Neural-network predictions (not first-principles results).

Compound & Space group & Functional & Remark & Result \\
\hline
tetragonal HfPt$_{2}$Mg$_{3}$ & P4/nmm, #129 & ML-DFT-r2SCAN & - & ħω_p (r²SCAN) 4.69 eV \\
a-Al$_{0.58}$Ti$_{0.27}$Si$_{0.15}$O$_{1.71}$ & - & ML-DFT-r2SCAN & a learned potential made the glass & formation energy per atom -3.08 eV/atom \\